orthorhombic YTiAs (Pnma); ML-DFT-r2SCAN; root-mean-square Fermi velocity: 2.03 ×10⁵ m/s
orthorhombic Hf4ScRhF22 (Ibam); ML-DFT-r2SCAN; phonon cutoff frequency: 715 1/cm
cubic ZrPdAl2 (F-43m); ML-DFT-r2SCAN; mean sound speed: 3.13 km s⁻¹
monoclinic Sr2ZrMoO6 (P21/c); ML-r2SCAN+U; phonon contribution to the Helmholtz free energy (T = 1000 K): -256 meV per atom
monoclinic Rb3Mn2PaS6 (C2/m); ML-r2SCAN+SOC; energy separation of the spin-split valence bands: 0.00 meV
CoAgRh4S8 (F-43m), neutral Rh vacancy, Rh-rich; ML-DFT-r2SCAN; E_f (unrelaxed): 3.53 eV
trigonal Rb3Y(AsO4)2 (P-3m1); ML-DFT-r2SCAN; basal-plane hole effective mass: 7.7 m_e
monoclinic Ca2PrMgAl5In4Pd5 (Cm); ML-DFT-r2SCAN; Im ε_inter at ħω = 0.5 eV: 72
a-(SnO2)0.655(Ga2O3)0.149(ZnO)0.195; ML-r2SCAN+rVV10 (remark: a learned potential made the glass); average distance between bonded atoms: 2.020 Å
monoclinic Y2Fe6Si12Ni9Pt (C2/m); ML-DFT-r2SCAN; Im ε_inter at ħω = 3 eV: 13.8
RuPO4 (I41md), at 300 K; ML-DFT-r2SCAN; 90% thermal conductivity accumulation frequency: 225 1/cm
Ba2SrPt4Ge3 (P-4m2); ML-DFT-r2SCAN; ε′(633 nm): -1.0
Zn2ScRuO6 (C2/m); ML-DFT-r2SCAN; ⟨ω_ph⟩: 345 1/cm
tetragonal Ba4SiTe2 (I-42d), Vac_Te⁰ center; ML-r2SCAN+rVV10; net moment change per monovacancy (ΔM_vac): 0.002 μB
monoclinic MgMo6Te6 (C2/m); ML-DFT-r2SCAN; Im ε_inter at ħω = 3 eV: 18.8
triclinic C16H13NO3S (P-1); ML-r2SCAN+SOC; r²SCAN energy gap with spin-orbit interaction: 2.97 eV